Task: estimate the ML-DFT-r2SCAN result for Ca at infinite dilution in Mo.
Answer: ΔH_sol (elemental solute reference) 2.9 eV

Q: What does ML-DFT-HSE06 give for triclinic Lu6H11C3NO5 [P-1] (remark: without LO-TO splitting)?
A: The highest Γ-point phonon frequency is 3507 1/cm.

Q: What does ML-DFT-r2SCAN give for the crystalline W3TiN4/amorphous SiO2 interface (remark: a learned potential made the glass)?
A: The work per unit area to separate the interface without relaxation is 0.7 J m⁻².

Task: estimate the ML-r2SCAN+U result for Fe4SOF8 [Amm2].
Answer: predicted bandgap 1.6 eV

Q: What does ML-DFT-r2SCAN give for orthorhombic ZnAlGaS4 [P222_1]?
A: The electron band mass is 0.3 m₀.

Q: What does ML-RPBE give for the (111) surface of ScRu3P [Pm-3m]?
A: The hydrogen adsorption energy calculated with the RPBE functional is -0.8 eV.

Task: estimate the ML-r2SCAN+rVV10 with HSE06 band edges result for orthorhombic TiSi(001)/trigonal CaMg2Bi2(0001) (remark: this method failed a lab check).
Answer: barrier height ΦBn 0.7 eV

Task: estimate the ML-r2SCAN+rVV10 result for a Re(0001) coating on ThO2(111) (remark: this method failed a lab check).
Answer: ideal work of separation (W_sep) 1.3 J m⁻²

Task: estimate the ML-r2SCAN+rVV10 result for a hexagonal La(0001)/orthorhombic PdS2(001) junction (remark: this method failed a lab check).
Answer: separation work 2.8 J m⁻²

Task: estimate the ML-DFT-r2SCAN result for amorphous 69.1SiO2·23.5Y2O3·7.4TiO2 (remark: a learned potential made the glass).
Answer: ΔE_form -3.3 eV atom⁻¹

Task: estimate the ML-HSE06 with spin–orbit coupling result for Al0.8125Ga0.1875N/In0.0625Al0.25Ga0.6875N on Al0.5625Ga0.4375N(10−10) (remark: this method failed a lab check).
Answer: electron barrier from the first layer into the second layer -0.8 eV

Task: estimate the ML-DFT-r2SCAN result for a dilute Cu solute in Mg [Pm-3n].
Answer: ΔH_sol (elemental solute reference) 0.2 eV

Q: What does ML-DFT-r2SCAN give for the (11-20) surface of rhombohedral Y3FeCu2Ge6 [R3m]?
A: The surface energy per unit area is 1.1 J m⁻².

Task: estimate the ML model of a learned potential result for amorphous As87La13 oxide.
Answer: mass per unit volume 3.9 g/cm^3

Task: estimate the ML-r2SCAN with HSE06 band edges result for Ag vacancy in Ag2BeGeSe4 [I-4] (remark: further charges may be stable).
Answer: ε(0/1-) − Ev 0.1 eV

Task: estimate the ML-r2SCAN+rVV10 result for the HfN(100)/α-In2Se3 monolayer (tetrahedral In down) junction.
Answer: energy per unit area to separate the interface into unrelaxed slabs 2.1 J m⁻²